Machine-learning estimates, not calculations

| crystal | theory | remark | work of separation [J/m²] |
|---|---|---|---|
| Pm-3m TiIr3(110) on I4/mcm Zr2Ni(110) | surrogate r2SCAN+rVV10 | - | 5.75 |
| P6422 TaSi2(0001) on Im-3m Fe(110) | surrogate r2SCAN+rVV10 | - | 5.04 |
| CsCl-type TmTl(110)/tetragonal Si$_{3}$Ge(112) [diamond structure (110)] junction | surrogate r2SCAN+rVV10 | this method failed a lab check: work of separation | 2.39 |
| Ce(001) coating on B-terminated ReB$_{2}$(0001) | surrogate r2SCAN+rVV10 | this method has passed no lab check, and failed one on pairs that react | 3.79 |
| Fd-3m Si(100) on I4/mmm Sr2TiO4(001) | surrogate r2SCAN+rVV10 | - | 2.13 |
| hexagonal Sr(10-10)/orthorhombic Ti$_{3}$B$_{4}$(001) junction | surrogate r2SCAN+rVV10 | - | 1.14 |
| I4/mmm TiAl3(101) on Pm-3m FeRh(111) | surrogate r2SCAN+rVV10 | - | 4.23 |
| rhombohedral Bi$_{2}$Te$_{2}$Se(0001)/cubic InAs(110) junction | surrogate r2SCAN+rVV10 | - | 0.22 |